Within ML-r2SCAN+rVV10 with HSE06 band edges, Zn on Sc's site in ScInTe3 (Cmc21) (in the growth that favours it most) (remark: further charges may be stable) is found to have a defect formation energy at mid-gap of 0.39 eV.
a-Zr–H (84 at.% Zr and 16 at.% H, 1.372 g/cm3) was studied in ML-r2SCAN+rVV10 (remark: a learned potential made the glass), where its energy of formation ΔE_f equals -0.05 eV atom⁻¹.
the YSi(111)/HgCuTe2(100) (P-4m2) [zincblende (110)] interface was studied in ML-r2SCAN+rVV10 (remark: this method failed a lab check), where its work per unit area to separate the interface into two free surfaces equals 1.55 J/m².
Within ML-r2SCAN, the (11-26) surface of Rh2O3 (R-3c) (from the bulk band edges) is found to have an E_vac − E_VBM of 5.64 eV.
Within ML-r2SCAN+rVV10, a-CaSiTaOx (Ca:Si:Ta = 38:37:25) (remark: a learned potential made the glass) is found to have a mass density of 4.33 g/cc.
Within ML-r2SCAN, La2Al2Sn (No. 127) is found to have an intraband plasma frequency of 2.65 eV.
Ti2AlC/Si(110) was studied in ML-r2SCAN, where its interfacial energy per unit area (γ_int) equals -0.36 J/m².
Within ML-r2SCAN+rVV10 with HSE06 band edges, a film of Ag(111) on Na2O(110) (antifluorite type) is found to have an n-type SBH of 1.29 eV.
Within ML-r2SCAN+rVV10, the Ge2S (010) surface (No. 63) is found to have a surface energy of 0.17 J/m².
Within ML-HSE06 + SOC, the Ga0.8125In0.1875N/Ga0.9375Al0.0625N heterojunction, (10−10) orientation, at the in-plane lattice constant of GaN (remark: this method failed a lab check) is found to have a conduction band lineup (Al0.0625Ga0.9375N measured from In0.1875Ga0.8125N) of 0.53 eV.
amorphous Sb80La20 oxide was studied in ML-HSE06 (remark: a learned potential made the glass), where its estimated bandgap energy with band tails included equals 3.75 eV.
C32H30N6O6V2 (No. 221) (at 300 K) was studied in ML-r2SCAN+rVV10, where its isotopically pure lattice thermal conductivity equals 1.87 W/m·K.
the Sr2SeBr2 (0001) surface (No. 164) was studied in ML-r2SCAN, where its E_vac − E_VBM equals 6.99 eV.
the ZnTa2O6 (010) surface (No. 62) (from the bulk band edges) was studied in ML-r2SCAN, where its E_vac − E_VBM equals 7.51 eV.
Zr8SnSi7O32 (I-4) was studied in ML-r2SCAN, where its static dielectric constant ε_0 equals 16.1.
Cu2Pd3O5 (No. 66) (at 300 K) was studied in ML-r2SCAN+U, where its isotopically pure lattice thermal conductivity equals 44 W/m·K.